A machine-learned model estimated all of the following values to approximate the stated functional; they are not calculations or measurements. Some random noise has been added.

With the ML-r2SCAN functional, the segregation energy (minimum dopant energy over interface sites minus its energy within the semiconductor) for the Cl_i defect in the interfacial region of Nb/Ge(111) (remark: an idealized interface) works out to about -3.1 eV.
Within the ML-HSE06 approximation, the pair binding energy (neutral charge states, negative if unbound) for the first-neighbour pair formed by Cr at a site normally held by Al and C substituting for Al in θ-Al2O3 takes the value 1.2 eV.
Applied to one Sc atom in an interstitial position located at the Si(001)/amorphous Sc0.9Al0.1O1.5 boundary (remark: an idealized interface; a learned potential made the glass), ML-r2SCAN gives the segregation energy per atom (most stable interface position minus a position inside the semiconductor) as -3.8 eV.
Applied to a single Fe atom replacing Si next to Sn on the Si sublattice in SiGe, ordered as zinc blende (the real alloy is random), ML-HSE06 gives the defect binding energy (pair and separate parts all uncharged, positive means bound) as -0.24 eV.
ML-HSE06 predicts the binding energy for the O_C substitutional defect adjacent to Cu at an interstitial site in SiC (F-43m) (remark: all defects neutral) to be 1.4 eV.
For the segregation energy (dopant energy at the best interface site minus that inside the semiconductor) of the ErSb/Si(110) heterointerface hosting an extra Mn atom between lattice sites (remark: an idealized interface), ML-r2SCAN yields about -2.0 eV.
The table lists the ML-HSE06 pair stabilization energy (energy saved by combining two neutral defects into a neutral complex) for Ni on the W sublattice as a nearest neighbour of the Mo adatom in monolayer WS2 as 5.1 eV.
